# Values estimated by a neural network for known or invented materials (not calculations)

[ML-r2SCAN meta-GGA] Li4IrN2 [P63/mmc]: K0 = 74 GPa
[ML-HSE06 + spin-orbit coupling] Ge/Ge0.96875Sn0.03125 on In0.5Ga0.5As(001) (remark: this method failed a lab check): barrier height for holes going from the first layer to the second layer = 0.0 eV
[ML-r2SCAN+rVV10 with HSE06 band edges] yttrium dihydride (111) contact to scandium aluminate (100) (remark: this method failed a lab check): Schottky barrier to the conduction band = 1.7 eV
[ML-r2SCAN+rVV10] a-Si42H58 (1.848 g/cc) (remark: a learned potential made the glass): Young's modulus E = 49 GPa
[ML-r2SCAN meta-GGA] Cs9Cr31Te30 [P1, No. 1]: formation enthalpy = -0.6 eV/atom
[ML-HSE06 + spin-orbit coupling] junction between AlAsSb (Sb fraction 0.4375) and ZnSeTe (Te fraction 0.6875) on a (110) AlAs0.125P0.875 substrate (remark: this method failed a lab check): barrier height for electrons going from the first layer to the second layer = 0.4 eV
[ML-r2SCAN meta-GGA] TmAgP2Se6 [P-31c, No. 163]: low-frequency dielectric constant = 11
[ML-HSE06 hybrid DFT] C7H7NO2 [P2_1, No. 4]: electronic dielectric constant = 2.8
[ML-r2SCAN on a learned potential's paths] Cr5Ge [Cmmm, No. 65], Va_Cr migration, path: the easiest: migration energy = 1.1 eV
[ML-r2SCAN meta-GGA] CsGe8 [P6/mmm]: shear elastic modulus = 30 GPa
[ML-r2SCAN+rVV10] FrTbSe2 [Cm, No. 8], calculated at 300 K: κ_lat without phonon-isotope scattering = 1.9 W m⁻¹ K⁻¹
[ML-r2SCAN+U] CoTe2O5 [Pbcn, No. 60]: me* = 1.2 m0
[ML-HSE06 hybrid DFT] NbSeCl3 [P2/c, No. 13], O substitutional on Cl (remark: further charges may be stable): ε(0/−) − Ev = 1.1 eV
[ML-r2SCAN+rVV10 with HSE06 band edges] aluminum fluoride (01-12)/lithium iodide (110) heterostructure, lattice match 2: barrier height for holes going from the film to the substrate = -6.0 eV
[ML-r2SCAN+U] Bi2Ni2O5 [P2_12_12, No. 18] (remark: without LO-TO splitting): ω_max(Γ) = 630 1/cm
[ML-r2SCAN with HSE06 band edges] Sr6La2Al4O15 [C2, No. 5], Be substitutional on Al (remark: further charges may be stable): ε(0/−) − Ev = 1.3 eV